{"formula": "BaGe2Pt2", "sg": "C2/m, monoclinic", "xc": "ML-DFT-r2SCAN", "figure of merit ρλ along the optimal transport axis [×10⁻¹⁶ Ω m²]": 22.3}
{"formula": "Al3Pt4ScSr2", "sg": "P2/m, monoclinic", "xc": "ML-DFT-r2SCAN", "figure of merit ρλ along the optimal transport axis [×10⁻¹⁶ Ω m²]": 13.7}
{"formula": "BaFe3H11", "sg": "Immm, orthorhombic", "xc": "ML-DFT-r2SCAN", "figure of merit ρλ along the optimal transport axis [×10⁻¹⁶ Ω m²]": 47.0}
{"formula": "Co2Ga2La2W3Y", "sg": "I4/mmm, tetragonal", "xc": "ML-DFT-r2SCAN", "figure of merit ρλ along the optimal transport axis [×10⁻¹⁶ Ω m²]": 15.3}
{"formula": "Ge12Nb3Pd4Zr", "sg": "I-42m, tetragonal", "xc": "ML-DFT-r2SCAN", "figure of merit ρλ along the optimal transport axis [×10⁻¹⁶ Ω m²]": 24.0}
{"formula": "N2PrZn2", "sg": "P-3m1, trigonal", "xc": "ML-DFT-r2SCAN", "figure of merit ρλ along the optimal transport axis [×10⁻¹⁶ Ω m²]": 13.2}
{"formula": "YLu2Co", "sg": "P4/mmm", "xc": "ML-DFT-r2SCAN", "figure of merit ρλ along the optimal transport axis [×10⁻¹⁶ Ω m²]": 15.6}
{"formula": "N5Si6", "sg": "Immm, orthorhombic", "xc": "ML-DFT-r2SCAN", "figure of merit ρλ along the optimal transport axis [×10⁻¹⁶ Ω m²]": 14.4}
{"formula": "Ni3SbAu2N4O8", "sg": "R3m", "xc": "ML-DFT-r2SCAN", "figure of merit ρλ along the optimal transport axis [×10⁻¹⁶ Ω m²]": 58.2}
{"formula": "ClGa2La6", "sg": "P-62m, hexagonal", "xc": "ML-DFT-r2SCAN", "figure of merit ρλ along the optimal transport axis [×10⁻¹⁶ Ω m²]": 22.6}
{"formula": "CNNb3", "sg": "Cmcm, orthorhombic", "xc": "ML-DFT-r2SCAN", "figure of merit ρλ along the optimal transport axis [×10⁻¹⁶ Ω m²]": 10.0}
{"formula": "In2Mg3Ru4Sc13", "sg": "Amm2, orthorhombic", "xc": "ML-DFT-r2SCAN", "figure of merit ρλ along the optimal transport axis [×10⁻¹⁶ Ω m²]": 28.5}
{"formula": "SiFe3Ir12", "sg": "P4/mmm", "xc": "ML-DFT-r2SCAN", "figure of merit ρλ along the optimal transport axis [×10⁻¹⁶ Ω m²]": 11.4}
{"formula": "Al3CaNi2", "sg": "P6/mmm, hexagonal", "xc": "ML-DFT-r2SCAN", "figure of merit ρλ along the optimal transport axis [×10⁻¹⁶ Ω m²]": 10.9}
{"formula": "Ca7LaPt2", "sg": "C2/m, monoclinic", "xc": "ML-DFT-r2SCAN", "figure of merit ρλ along the optimal transport axis [×10⁻¹⁶ Ω m²]": 29.6}
{"formula": "Au2PbY2", "sg": "P4/mbm, tetragonal", "xc": "ML-DFT-r2SCAN", "figure of merit ρλ along the optimal transport axis [×10⁻¹⁶ Ω m²]": 10.1}